formula & symmetry & functional & reflectance at 633 nm [%] \\
\hline
Sr$_{4}$Cu$_{3}$Mn & Pmm2, No. 25 & ML-DFT (r2SCAN) & 58.2 \\
La$_{2}$IrPtIn & P4/nmm, No. 129 & ML-DFT (r2SCAN) & 49.6 \\
Ir$_{4}$GaAl$_{2}$ & I4/mmm, No. 139 & ML-DFT (r2SCAN) & 44.2 \\
TcZnIr2 & P4/mmm & ML-DFT (r2SCAN) & 65.4 \\
GeSn2SeS3 & R-3m & ML-r2SCAN+rVV10 & 32.0 \\
Ca$_{2}$CuAg$_{3}$Ga$_{4}$ & Ama2, No. 40 & ML-DFT (r2SCAN) & 74.5 \\
Fe3Ru3Si2 & R3m & ML-DFT (r2SCAN) & 56.6 \\
Ni2Pt2GeSi & R-3m & ML-DFT (r2SCAN) & 55.4 \\
CaHfScPt2 & I-4m2 & ML-DFT (r2SCAN) & 45.7 \\
Y$_{2}$Zn$_{2}$Ge$_{3}$ & Cmcm, No. 63 & ML-DFT (r2SCAN) & 54.6 \\
Sr2Mg2Ag & C2/c & ML-DFT (r2SCAN) & 72.7 \\
IrSrTe$_{4}$ & C2/m, No. 12 & ML-r2SCAN+rVV10 & 48.3 \\